Within ML-r2SCAN+rVV10 with HSE06 band edges, the α-In2Se3 monolayer (tetrahedral In down)/1T-TaSe2 interface (remark: this method failed a lab check) is found to have an n-type Schottky barrier of 0.92 eV.
the MoTe2 monolayer/VS2 interface was studied in ML-r2SCAN+rVV10 with HSE06 band edges (remark: this method failed a lab check), where its n-type Schottky barrier equals 1.30 eV.
Within ML-r2SCAN+rVV10 with HSE06 band edges, the MoSSe monolayer (S side down)/TaN(100) interface (remark: this method failed a lab check) is found to have an n-type Schottky barrier of 0.42 eV.
the PtSe2 monolayer/TiN(100) interface was studied in ML-r2SCAN+rVV10 with HSE06 band edges (remark: this method failed a lab check), where its n-type Schottky barrier equals 0.49 eV.